Learned estimates of DFT results for possibly hypothetical materials (not simulated directly)

## K2NiWO10P2 in P1, #1
ML-HSE06 hybrid DFT results
optical dielectric constant: 2.84

## Ga3LiRb2F12 in R-3m, #166
ML-r2SCAN meta-GGA results
high-frequency dielectric constant ε∞ (r2SCAN): 2.09

## K3Sb7O9S3 in P63, #173
ML-r2SCAN meta-GGA results
optical dielectric constant: 4.48

## FeRh3Se4Br4O12 in P-42c
ML-HSE06 hybrid DFT results
optical dielectric constant: 4.68

## CuYAcSiS6 in P321, #150
ML-HSE06 hybrid DFT results
optical dielectric constant: 6.21

## WSrO4 in P2/c, #13
ML-r2SCANh results
optical dielectric constant: 3.54

## Zn8Ca10Br3F37 in P21/m, #11
ML-HSE06, on the structure from r2SCAN results
ε∞ (HSE06): 2.47

## Ba3MgSbNbO9 in P3m1
ML-HSE06 hybrid DFT results
optical dielectric constant: 3.98

## Nb7Ta8BiO40 in Cm, #8
ML-r2SCAN meta-GGA results
optical dielectric constant: 4.69

## Cr6V3Tl6Mg3O34 in P-1, #2
ML-HSE06 hybrid DFT results
optical dielectric constant: 4.15

## CdAg2SiS4 in Pmn21, #31
ML-r2SCANh results
optical dielectric constant: 5.40

## Be2SiS4 in Pnma, #62
ML-r2SCAN meta-GGA results
high-frequency dielectric constant ε∞ (r2SCAN): 5.10

## Ga4BeGeTeAs6 in I-4, #82
ML-r2SCAN meta-GGA results
high-frequency dielectric constant ε∞ (r2SCAN): 12.8

## SnZn2GeAs4 in I-4, #82
ML-r2SCAN meta-GGA results
optical dielectric constant: 13.6

## Mg3TcH7 in P63/mmc
ML-HSE06 hybrid DFT results
optical dielectric constant: 4.46

## Ba3Al2Ge3Se6 in P2/c
ML-HSE06 hybrid DFT results
optical dielectric constant: 7.36